* AlGaIn₂O₆ (Pna2₁, no. 33): ML-r²SCAN+U hole polaron mass 11.8 m_e
* NaSbS₃ (Pnma, no. 62): ML-r²SCAN+rVV10 and r²SCAN hole polaron mass 1.87 m_e
* SnZnAsP (Cc, no. 9): ML-r²SCAN+rVV10 and r²SCAN hole polaron mass 0.223 m_e
* NaLi11P4 (P3m1): ML-r²SCAN+rVV10 and r²SCAN hole polaron mass 1.39 m_e
* TaLi₃Sb₈O₁₆ (C222, no. 21): ML-r²SCAN hole polaron mass 6.7 m_e
* ZnLaCsTe₃ (Cmcm, no. 63): ML-r²SCAN+rVV10 and r²SCAN hole polaron mass 0.94 m_e
* O₂ZnSiS₄ (Pc, no. 7): ML-r²SCAN hole polaron mass 2.83 m_e
* Sn₂P₂Se₆ (C2/m, no. 12): ML-r²SCAN+rVV10 and r²SCAN hole polaron mass 0.67 m_e
* Bi12TiO20 (I23): ML-r²SCAN hole polaron mass 2.65 m_e
* GeCoO₃ (P4mm, no. 99): ML-r²SCAN hole polaron mass 7.4 m_e
* NaSnO₅As (C2/c, no. 15): ML-r²SCAN hole polaron mass 10.7 m_e
* AlZn₂CuSe₄ (I4̄2m, no. 121): ML-r²SCAN hole polaron mass 0.78 m_e